ML-HSE06 predicts that CuBaSnTeS2 [Cmcm] has a predicted energy band gap of 0.00 eV.
ML-HSE06 gives orthorhombic SrLaAlTcO6 [#51] a predicted energy band gap of 2.99 eV.
ML-HSE06 gives monoclinic Au4MoO4 (gold molybdenum oxide) [#12] a predicted energy band gap of 0.00 eV.
ML-HSE06 gives orthorhombic Sr2Nb6Co2Ir8N3 [#63] a predicted energy band gap of 0.00 eV.
ML-HSE06 predicts that Li2SrBr4 [I-42d] has a predicted energy band gap of 5.94 eV.
ML-HSE06 gives monoclinic GdYBr6 (gadolinium yttrium bromide) [#5] a predicted energy band gap of 4.90 eV.
ML-HSE06 gives monoclinic Na3Ag3Bi2P4O16 [#12] a predicted energy band gap of 4.04 eV.
ML-HSE06 gives Pb4AsPBr2 [P2/m] a predicted energy band gap of 0.18 eV.
ML-HSE06 predicts that CaZnSO4 [P-3] has a predicted energy band gap of 5.26 eV.
ML-HSE06 predicts that trigonal Ba3MoW2O9 (barium molybdenum tungsten oxide) [#144] has a predicted energy band gap of 0.93 eV.
ML-HSE06 gives orthorhombic Ba3O2(SO4) [#36] a predicted energy band gap of 3.69 eV.
ML-HSE06 gives tetragonal La4Ag2O (lanthanum silver oxide) [#139] a predicted energy band gap of 0.00 eV.
ML-HSE06 gives Cs3K3Ce6Th2Te16 [Cc] a predicted energy band gap of 1.90 eV.
ML-HSE06 predicts that LaGdZn2As2O2 [P4mm] has a predicted energy band gap of 1.50 eV.
an ML model of an optimally tuned hybrid with spin-orbit coupling gives MgAl2TiN4 [Pc] a predicted energy band gap of 4.96 eV.
ML-HSE06 predicts that monoclinic K2MgZr2S6 (potassium magnesium zirconium sulfide) [#12] has a predicted energy band gap of 2.57 eV.